Estimated by a model fitted to DFT

compound & method & remark & work of separation W$_{sep}$ [J/m^2] \\
\hline
hexagonal TaSi$_2$(0001)/cubic Ca(100) interface & estimated r2SCAN+rVV10 & - & 2 \\
hexagonal Zr(0001)/cubic RbF(100) interface & estimated r2SCAN+rVV10 & this method failed a lab check: work of separation & 0.7 \\
P-3m1 ZrS2(0001) on P42/mnm MgF2(110) & estimated r2SCAN+rVV10 & - & 0.2 \\
scheelite-type CaMoO$_4$(001)–Tl(0001) interface & estimated r2SCAN+rVV10 & this method failed a lab check: a work of adhesion's change between two substrates & 0.4 \\
trigonal SrMg$_2$Sb$_2$(0001)/trigonal MgBr$_2$(0001) interface & estimated r2SCAN+rVV10 & - & 0.2 \\
trigonal CaMg$_2$Sb$_2$(0001)/rhombohedral Ba$_2$PCl(0001) interface & estimated r2SCAN+rVV10 & - & 0.5 \\
Fm-3m NbC(100) on Pnma Ca2Si(001) & estimated r2SCAN+rVV10 & this method failed a lab check: work of separation & 1.2 \\
Pm-3m ErMg(100) on Cc Ga2Se3(010) & estimated r2SCAN+rVV10 & this method failed a lab check: work of separation & 2.5 \\
O-terminated delafossite-type PdCoO$_2$(0001)–RuAl(110) interface & estimated r2SCAN+rVV10 & this method has passed no lab check, and failed one on pairs that react & 3.7 \\
MAX-phase Ti$_2$AlN(0001)/tetragonal AgAlSe$_2$(103) interface & estimated r2SCAN+rVV10 & this method failed a lab check: work of separation & 2.8 \\
tetragonal ZnF$_2$(101)/orthorhombic RuAs$_2$(010) interface & estimated r2SCAN+rVV10 & - & 0.4 \\
cubic NiAl(111)/hexagonal NbSi$_2$(10$\bar{1}$1) interface & estimated r2SCAN+rVV10 & - & 3.8 \\
tetragonal MnGa(001)/tetragonal YSi$_2$(101) interface & estimated r2SCAN+rVV10 & - & 3.2 \\
δ-Ni$_2$Si(001)/tetragonal Hf$_3$Ge$_2$(110) interface & estimated r2SCAN+rVV10 & - & 4.7 \\
P6/mmm YCu5(10-10) on Fm-3m ThO2(111) & estimated r2SCAN+rVV10 & this method failed a lab check: work of separation & 1.2 \\
I4/mmm Pr2O2Te(101) on Pnma SnSe(100) & estimated r2SCAN+rVV10 & - & 0.6 \\
rock-salt GdSb(100)/cuprite Cu$_2$O(110) interface & estimated r2SCAN+rVV10 & this method failed a lab check: work of separation & 1.8 \\
cubic CdTe(110)/cubic KCl(100) interface & estimated r2SCAN+rVV10 & - & 0.2 \\
P63/mmc Li3As(0001) on P-3m1 SrZn2As2(0001) & estimated r2SCAN+rVV10 & - & 1.4 \\
cubic MgAu(111)/orthorhombic PdSi(101) interface & estimated r2SCAN+rVV10 & - & 2.2 \\
cubic TbHg(100)/tetragonal Ta$_2$Ni(110) interface & estimated r2SCAN+rVV10 & - & 3.7 \\
half-Heusler TaRuSb(110)/orthorhombic Sr$_2$SnS$_4$(100) interface & estimated r2SCAN+rVV10 & - & 1.5 \\
tetragonal NbPd$_3$(001)/pyrite-type RuTe$_2$(100) interface & estimated r2SCAN+rVV10 & this method failed a lab check: work of separation & 2.8 \\
Pm-3m YB6(111) on F-43m InP(110) & estimated r2SCAN+rVV10 & this method failed a lab check: work of separation & 0.9 \\